# Learned estimates of DFT results for materials that may not exist (not calculations)

[ML-r2SCAN meta-GGA] VRuRh3Ir (space group Amm2): formation energy = -0.26 eV per atom
[ML-r²SCAN+rVV10] amorphous Ga85Al15 oxide (remark: a learned potential made the glass): density = 4.96 g/cm³
[ML-r²SCAN+rVV10] Sb2PbZn2Te3 (space group I4cm): K0 = 40.4 GPa
[ML-r2SCAN meta-GGA] PbLa3VO8 (space group C2) (remark: without LO-TO splitting): highest Γ-point phonon frequency = 807 1/cm
[ML-r2SCAN meta-GGA] Al3Si9Hg2Sb24Os20 (space group P3m1): K0 = 149 GPa
[ML-r²SCAN+rVV10] Cu (111) bonded to NaF (110) (rock salt structure) (remark: this method failed a lab check): interface separation energy = 0.54 J m-2
[ML-r2SCAN meta-GGA] BaTi7V4Ga11 (space group Cmmm): K0 = 99 GPa
[ML-r2SCAN meta-GGA] CrOs3Te8 (space group P63/mmc): room-temperature resistivity = 129 μΩ-cm
[ML-r²SCAN with HSE06 band edges] AgGaGeS4 (space group I-4), Al_Ge (remark: further charges may be stable): acceptor ionization energy (0/−) = 0.57 eV
[ML-r2SCAN meta-GGA] CaSiAs2S6 (space group P21): estimated E_gap = 2.30 eV
[ML-r2SCAN meta-GGA] glassy TiO2-doped SiO2 (19 mol% TiO2) (remark: a learned potential made the glass): estimated Eg including tail states = 3.82 eV
[ML-r2SCAN meta-GGA] Pt3Zn/Si (100): interfacial energy = -1.66 J m-2
[ML-r²SCAN+rVV10] bilayer CaBr2 (remark: this method failed a lab check): separation energy per unit area = 0.173 J m-2
[ML-r2SCAN meta-GGA] MnCo3Si2 (space group P-3m1), (10-14) surface: E_surf = 2.15 J m-2
[ML-r2SCAN meta-GGA] Ba (space group Fm-3m), dilute Ga solute: solution energy relative to the elemental solute = -0.12 eV
[ML-r2SCAN meta-GGA] NiAlRhO4 (space group P4122): estimated E_gap = 1.67 eV
[ML-r2SCAN meta-GGA] glassy GeO2-Y2O3-SrO (molar ratio 75:19:6) (remark: a learned potential made the glass): E_form = -2.65 eV per atom
[ML-r²SCAN+rVV10 with HSE06 band edges] P6/mmm LaZn5 (0001)/Pnma CaH2 (011) interface (remark: this method failed a lab check): barrier height ΦBn = 1.21 eV
[ML-DFT (PBEsol)] KGaSiW3O13 (space group R3c): formation energy = -2.24 eV per atom
[ML-GW (G₀W₀@r²SCAN)] CsSO3F (space group P21/c): estimated E_gap = 9.85 eV
[ML-r2SCAN meta-GGA] Zr2ZnFe2Co2Ni (space group P-1): formation energy = -0.18 eV per atom
[ML-r2SCAN meta-GGA] ScAg3SnMo (20-1) (space group C2/m): work function = 4.17 eV
[ML-r²SCAN+rVV10 with HSE06 band edges] Cmc21 BaZnF4 (110)/Cmc21 Ge2N2O (100) interface: barrier height for holes going from BaZnF4 to Ge2N2O = -1.03 eV
[ML-r2SCAN meta-GGA] Zr3WC4 (space group P63/mmc): modulus of elasticity in shear = 193 GPa